Task: estimate the ML model of a dielectric-dependent hybrid with spin–orbit coupling result for the strontium hafnate/BiGa0.25Sc0.75O3 heterojunction, strained to Y0.5Bi0.5ScO3 (001) (remark: this method failed a lab check).
Answer: hole barrier from the first layer into the second -1.39 eV

Task: estimate the ML model of a dielectric-dependent hybrid with spin–orbit coupling result for the strontium zirconate/Sr0.5Ca0.5SnO3 heterojunction, strained to KNbO3 (001) (remark: this method failed a lab check).
Answer: hole barrier from the first layer into the second 0.24 eV

Task: estimate the ML model of a dielectric-dependent hybrid with spin–orbit coupling result for the Sr0.5Ca0.5Hf0.5Sn0.5O3/Sr0.5Pb0.5TiO3 heterojunction, strained to KTaO3 (001) (remark: this method failed a lab check).
Answer: hole barrier from the first layer into the second -1.69 eV

Task: estimate the ML model of a dielectric-dependent hybrid with spin–orbit coupling result for the potassium tantalate/La0.5Y0.5ScO3 heterojunction, strained to NdGaO3 (001) (remark: this method failed a lab check).
Answer: hole barrier from the first layer into the second -0.29 eV

Task: estimate the ML model of a dielectric-dependent hybrid with spin–orbit coupling result for AgTaO3/Ba0.5Sr0.5HfO3 on SrTiO3(001) (remark: this method failed a lab check).
Answer: hole barrier from the first layer into the second 0.94 eV

Q: What does an ML model of a dielectric-dependent hybrid with spin–orbit coupling give for the barium stannate/La0.5Y0.5Al0.25Sc0.75O3 heterojunction, strained to SrZr0.5Ti0.5O3 (001) (remark: this method failed a lab check)?
A: The hole barrier from the first layer into the second is -0.70 eV.

Task: estimate the ML model of a dielectric-dependent hybrid with spin–orbit coupling result for the yttrium indium oxide/barium titanate heterojunction, strained to PrGaO3 (001) (remark: this method failed a lab check).
Answer: hole barrier from the first layer into the second -0.09 eV

Q: What does an ML model of a dielectric-dependent hybrid with spin–orbit coupling give for PbHf0.25Ti0.75O3/Ba0.5Pb0.5HfO3 on K0.5Ag0.5TaO3(001) (remark: this method failed a lab check)?
A: The hole barrier from the first layer into the second is 0.38 eV.

Q: What does an ML model of a dielectric-dependent hybrid with spin–orbit coupling give for the potassium tantalate/silver tantalate heterojunction, strained to SrZr0.5Ti0.5O3 (001) (remark: this method failed a lab check)?
A: The hole barrier from the first layer into the second is -0.59 eV.

Task: estimate the ML model of a dielectric-dependent hybrid with spin–orbit coupling result for the β-Al0.25Ga1.75O3/β-In0.5Ga1.5O3 heterojunction, strained to β-AlGaO3 (010) (remark: this method failed a lab check).
Answer: hole barrier from the first layer into the second -0.08 eV

Q: What does an ML model of a dielectric-dependent hybrid with spin–orbit coupling give for LaAl0.75In0.25O3/BiAlO3 on SrTiO3(001) (remark: this method failed a lab check)?
A: The hole barrier from the first layer into the second is -0.75 eV.

Task: estimate the ML model of a dielectric-dependent hybrid with spin–orbit coupling result for the SrHf0.5Ti0.5O3/PbHf0.25Sn0.75O3 heterojunction, strained to Sr0.5Pb0.5TiO3 (001) (remark: this method failed a lab check).
Answer: hole barrier from the first layer into the second -0.80 eV

Task: estimate the ML model of a dielectric-dependent hybrid with spin–orbit coupling result for the potassium niobate/lead hafnate heterojunction, strained to Ba0.5Ca0.5TiO3 (001) (remark: this method failed a lab check).
Answer: hole barrier from the first layer into the second -0.86 eV

Task: estimate the ML model of a dielectric-dependent hybrid with spin–orbit coupling result for the β-Al1.5In0.25Ga0.25O3/β-Al0.5In0.5GaO3 heterojunction, strained to β-Al1.25Ga0.75O3 (−201) (remark: this method failed a lab check).
Answer: hole barrier from the first layer into the second -0.61 eV

Task: estimate the ML model of a dielectric-dependent hybrid with spin–orbit coupling result for Ba0.5Sr0.5Zr0.25Hf0.75O3/BaTiO3 on KNbO3(001) (remark: this method failed a lab check).
Answer: hole barrier from the first layer into the second -0.77 eV

Task: estimate the ML model of a dielectric-dependent hybrid with spin–orbit coupling result for La0.5Bi0.5Al0.5Sc0.5O3/NaSbO3 on PbTiO3(001) (remark: this method failed a lab check).
Answer: hole barrier from the first layer into the second 1.34 eV

Q: What does an ML model of a dielectric-dependent hybrid with spin–orbit coupling give for the NaTa0.25Sb0.75O3/LaGa0.5Sc0.5O3 heterojunction, strained to LaAl0.25Sc0.75O3 (001) (remark: this method failed a lab check)?
A: The hole barrier from the first layer into the second is -0.50 eV.

Task: estimate the ML model of a dielectric-dependent hybrid with spin–orbit coupling result for the β-Al1.25Ga0.75O3/β-Al0.5In0.25Ga1.25O3 heterojunction, strained to β-AlIn0.5Ga0.5O3 (−201) (remark: this method failed a lab check).
Answer: hole barrier from the first layer into the second -0.37 eV

Task: estimate the ML model of a dielectric-dependent hybrid with spin–orbit coupling result for the lead metastannate/lanthanum scandate heterojunction, strained to Ba0.5Sr0.5HfO3 (001) (remark: this method failed a lab check).
Answer: hole barrier from the first layer into the second 0.51 eV

Task: estimate the ML model of a dielectric-dependent hybrid with spin–orbit coupling result for the β-In0.25Ga1.75O3/β-Al1.5In0.5O3 heterojunction, strained to β-In0.25Ga1.75O3 (010) (remark: this method failed a lab check).
Answer: hole barrier from the first layer into the second 0.19 eV

Q: What does an ML model of a dielectric-dependent hybrid with spin–orbit coupling give for the K0.5Na0.5NbO3/lanthanum scandate heterojunction, strained to BaTiO3 (001) (remark: this method failed a lab check)?
A: The hole barrier from the first layer into the second is 0.10 eV.

Q: What does an ML model of a dielectric-dependent hybrid with spin–orbit coupling give for the sodium antimonate/La0.5Bi0.5AlO3 heterojunction, strained to CaTiO3 (001) (remark: this method failed a lab check)?
A: The hole barrier from the first layer into the second is -1.26 eV.

Task: estimate the ML model of a dielectric-dependent hybrid with spin–orbit coupling result for β-Al0.25Ga1.75O3/β-Ga2O3 on β-Al0.75In0.25GaO3(010) (remark: this method failed a lab check).
Answer: hole barrier from the first layer into the second 0.03 eV

Task: estimate the ML model of a dielectric-dependent hybrid with spin–orbit coupling result for the BaZr0.5Sn0.5O3/Sr0.5Pb0.5SnO3 heterojunction, strained to LaYO3 (001) (remark: this method failed a lab check).
Answer: hole barrier from the first layer into the second -0.72 eV